# A fitted model's guesses for possibly hypothetical materials (not calculations)

With ML-r2SCAN meta-GGA, we obtain for LiMn2Pd3 (P4/mmm) a total solar absorptance of an opaque surface of 38.8 %. Calculations on HfTi₃Ni₂ (Cmcm, #63) with ML-r2SCAN meta-GGA yield a total solar absorptance of an opaque surface of 39.3 %. With ML-r2SCAN meta-GGA, we obtain for LuMg₃B₂ (P6/mmm, #191) a total solar absorptance of an opaque surface of 37.0 %. Calculations on CoGaO₄ (I4₁md, #109) with ML-r2SCAN+U yield a total solar absorptance of an opaque surface of 64.2 %. With ML-r2SCAN meta-GGA, we obtain for Ti16Fe3SiRh12 (R-3) a total solar absorptance of an opaque surface of 42.9 %. Calculations on Ba₂Ga₂In (C2/m, #12) with ML-r2SCAN meta-GGA yield a total solar absorptance of an opaque surface of 49.5 %. With ML-r2SCAN meta-GGA, we obtain for CeCoZn₄ (Pmma, #51) a total solar absorptance of an opaque surface of 41.2 %. With ML-r2SCAN meta-GGA, we obtain for AuIr₆Si₄ (P6̄m2, #187) a total solar absorptance of an opaque surface of 47.1 %. Calculations on CrNi₂Ir (Pmma, #51) with ML-r2SCAN meta-GGA yield a total solar absorptance of an opaque surface of 30.2 %. Calculations on La2HfZn7 (P-4m2) with ML-r2SCAN meta-GGA yield a total solar absorptance of an opaque surface of 38.0 %. With ML-r2SCAN meta-GGA, we obtain for PtY₃Al₈ (C2, #5) a total solar absorptance of an opaque surface of 40.6 %. With ML-r2SCAN meta-GGA, we obtain for Ba₈Sr₈MgInGa₄ (P4mm, #99) a total solar absorptance of an opaque surface of 43.6 %. Calculations on Ba₄Pt₃Cu (Cmcm, #63) with ML-r2SCAN meta-GGA yield a total solar absorptance of an opaque surface of 56.5 %. Calculations on Mg₃₇In₂Ag₂₁Rh₃ (C2/m, #12) with ML-r2SCAN meta-GGA yield a total solar absorptance of an opaque surface of 22.0 %. Calculations on LaNbAl₂Co₂B₃ (R3̄m, #166) with ML-r2SCAN meta-GGA yield a total solar absorptance of an opaque surface of 47.6 %. Calculations on Ta2Cr2Sn4Pd7Pt2 (Cmmm) with ML-r2SCAN meta-GGA yield a total solar absorptance of an opaque surface of 42.8 %. Calculations on Pt₄AuZn₁₀ (R3̄m, #166) with ML-r2SCAN meta-GGA yield a total solar absorptance of an opaque surface of 23.4 %. With ML-r2SCAN meta-GGA, we obtain for HoBe₄Nb₃B₄ (P4/mmm, #123) a total solar absorptance of an opaque surface of 45.9 %. With ML-r2SCAN meta-GGA, we obtain for Nb3SiB (Cmcm) a total solar absorptance of an opaque surface of 44.1 %. Calculations on SrBi2NbV8 (Cmmm) with ML-r2SCAN meta-GGA yield a total solar absorptance of an opaque surface of 45.4 %. With ML-r2SCAN+rVV10, we obtain for Ba₆SeF₃I₂ (C2/m, #12) a total solar absorptance of an opaque surface of 66.7 %. With ML-r2SCAN meta-GGA, we obtain for YSc₂Cu₄Ge₂Pt₂ (Immm, #71) a total solar absorptance of an opaque surface of 47.0 %. Calculations on Co₂Ni₄Sb (C2/m, #12) with ML-r2SCAN meta-GGA yield a total solar absorptance of an opaque surface of 34.6 %. Calculations on Sc₂Ir₅AsHf₂ (P4/mbm, #127) with ML-r2SCAN meta-GGA yield a total solar absorptance of an opaque surface of 45.5 %. With ML-r2SCAN meta-GGA, we obtain for Ba₃Te₄Ga₄ (Immm, #71) a total solar absorptance of an opaque surface of 62.6 %. Calculations on CaY₃Rh₄ (P4/mmm, #123) with ML-r2SCAN meta-GGA yield a total solar absorptance of an opaque surface of 38.7 %. With ML-r2SCAN meta-GGA, we obtain for La₂PtCuSn₄ (Amm2, #38) a total solar absorptance of an opaque surface of 43.6 %. Calculations on CaPt₆Sn (P4/mmm, #123) with ML-r2SCAN meta-GGA yield a total solar absorptance of an opaque surface of 39.5 %. With ML-r2SCAN meta-GGA, we obtain for Mg₂TaTi₃Zn₂IrRh₃ (P6₃mc, #186) a total solar absorptance of an opaque surface of 43.2 %. With ML-r2SCAN meta-GGA, we obtain for Hf₂Zr₄TaNbC₈ (Pnma, #62) a total solar absorptance of an opaque surface of 51.2 %. With ML-r2SCAN meta-GGA, we obtain for Sc4P2Ta (P-1) a total solar absorptance of an opaque surface of 50.9 %. Calculations on Ca₃MgAu₆Ag₄ (Imm2, #44) with ML-r2SCAN meta-GGA yield a total solar absorptance of an opaque surface of 25.6 %.